# Learned estimates of DFT results for materials that may not exist (not calculations)

compound  symmetry  case  method  remark  result
SrTiO3  Amm2  (021) surface  an ML model of the study of adsorption in HSE06+D4 (starting from r2SCAN's structures)  -  adsorption energy of N by HSE06+D4 2.2 eV
Ag2BeS4Sn  #82  S_Sn  ML-DFT-HSE06  further charges may be stable  transition level above valence band (0/-1) 1.3 eV
ScIr electrode on a-Al2O3  -  -  ML-DFT-r2SCAN  a learned potential made the glass; this method failed a lab check  effective work function 3.7 eV
O8TlV3  #35  -  ML-DFT-r2SCAN  -  bulk modulus 35 GPa
OSnSr3  #221  oxygen vacancy (Va_O) diffusion, ion charge: -2, path: the easiest  ML-r2SCAN on a learned potential's paths  -  migration barrier 3.8 eV
O9Ta2Ti2  #63  (010) slab, from the bulk band edges  ML-DFT-HSE06  -  ionization potential 8.6 eV
double-layer InSBr  -  -  ML-r2SCAN+rVV10  this method failed a lab check  work of separation 0.20 J/m²
GaHf2N  #194  -  ML-PBEsol + spin-orbit coupling  -  resistivity at 300 K 23 μΩ cm
Fe(110) on an YB2(10−11) (aluminium diboride structure) substrate  -  -  ML-r2SCAN+rVV10  this method failed a lab check  work of separation 3.4 J/m²
cubic Mg2Si(110)/orthorhombic ZnSiN2(100) heterointerface, fit 2  -  -  ML-r2SCAN+rVV10 with HSE06 band edges  -  valence offset (film less substrate) 2.4 eV
AcO4V  #14  -  ML-DFT-r2SCAN  -  mean electron mass 6 electron masses
AuIn2Mg6  #189  (11-20) slab  an ML model of the study of adsorption in HSE06 (starting from r2SCAN's structures)  -  adsorption energy of H2O by HSE06 -0.7 eV